README: all listed values are machine-learned estimates of what the stated method would give and should not be cited as calculations or measurements. Some random noise has been added.

The ML-predicted HSE06 value of the total binding energy (fully separated minus clustered, neutral charge states throughout) for a vacancy with two Ge and one P on neighbouring lattice sites in silicon is 2.69 eV.
Here the stepwise interstitial binding energy for germanium containing one W atom in an interstitial position attached to a dopant-vacancy complex of composition N3V (remark: all defects neutral) is given by ML-predicted HSE06 as about 4.4 eV.
According to ML-predicted HSE06, the neutral-pair binding energy for a complex of Na on the Ge sublattice and Sc on the Si sublattice at nearest-neighbour separation in SiGe equals 2.9 eV.
ML-predicted HSE06 puts the interstitial-to-cluster binding energy for Mn at an interstitial site held at the vacancy-centred Be4V cluster in germanium (remark: all defects neutral) at 2.2 eV.
For a system consisting of the W-on-Si substitution directly beside an extra Ta atom between lattice sites in silicon, the ML-predicted HSE06 complex binding energy (sum of the two neutral formation energies minus that of the neutral pair) is 2.5 eV.
Density functional theory with ML-predicted HSE06 puts the interstitial binding energy (relative to the existing neutral cluster and a distant neutral interstitial, positive if bound) for the complex formed when an extra Li atom between lattice sites joins the dopant-decorated vacancy CV in silicon at 2.8 eV.
